Estimated by a model fitted to DFT

## Pm-3n Cr3Si(100) on Pa-3 PdAs2(100)
estimated r2SCAN+rVV10 results
work of separation W_sep: 3.29 J m-2

## Nb₃B₄ (001) on top of Zr₉S₂ (001)
estimated r2SCAN+rVV10 results
work of separation W_sep: 4.2 J m-2

## cesium (100) on top of Ba₂Nb₅O₉ (001)
estimated r2SCAN+rVV10 results
work of separation W_sep: 0.71 J m-2

## Fd-3m LaMg2(111) on P-31c Ti6O(0001)
estimated r2SCAN+rVV10 results
work of separation W_sep: 2.82 J m-2

## RuAl(110) on MoB2(01−12) (rhombohedral MoB2 structure)
estimated r2SCAN+rVV10 results
remark: this method has passed no lab check, and failed one on pairs that react
work of separation W_sep: 3.94 J m-2

## thallium (0001)/ditantalum boride (101) stack
estimated r2SCAN+rVV10 results
remark: this method has passed no lab check, and failed one on pairs that react
work of separation W_sep: 2.11 J m-2

## rhenium (0001)/lanthanum phosphate (001) stack
estimated r2SCAN+rVV10 results
remark: this method failed a lab check: a work of adhesion's change between two substrates
work of separation W_sep: 1.01 J m-2

## MgPd (111) on top of platinum diselenide (0001)
estimated r2SCAN+rVV10 results
work of separation W_sep: 1.3 J m-2